1. Al2CuPtZn2 (Pm): ML-r2SCAN DOS at the Fermi level 0.26 per eV per atom
2. In0.4375Ga0.5625As0.1875Sb0.8125/Al0.625Ga0.375As0.125Sb0.875 interface, (001) orientation, at the in-plane lattice constant of In0.625Al0.375As: ML-HSE06 with spin–orbit coupling predicted band gap Eg of Al0.625Ga0.375As0.125Sb0.875 1.2 eV
3. PbS4Sr2 (Pnma): ML-r2SCAN+rVV10 cV(298 K) 0.32 J/g·K
4. chalcopyrite magnesium germanium phosphide, germanium-site nickel (Ni_Ge): ML-r2SCAN, against HSE06's band edges depth ΔE of the deepest defect level from the closer of Ec and Ev 0.8 eV
5. BrMgO5WY (P-1): ML-r2SCAN shifted to the HSE06 gap n(0) 2.0
6. Ga3Hf4Pt (P-3m1): ML-r2SCAN Im ε_inter at ħω = 0.5 eV 59
7. Cu2ScSe3 (C2/m): ML-r2SCAN unscreened free-carrier plasma energy ħω_p 2.4 eV
8. Cl2Cu2INa (P21/m): ML-r2SCAN+rVV10 phonon free energy at 600 K -212 meV atom⁻¹
9. Ba7Sr (Fm-3m): ML-r2SCAN reflectance R(λ_dip) 50 %
10. Mn8Nb12PtRh3 (Cmmm): ML-r2SCAN −ε1/ε2 at 633 nm 0.1
11. Au3Ba3NdO17Sc4Zr (P-1): ML-r2SCAN bulk modulus B 134 GPa
12. Ba2CaO9Ti3 (P4/mmm): ML-r2SCAN with spin–orbit coupling r2SCAN gap with SOC 2.1 eV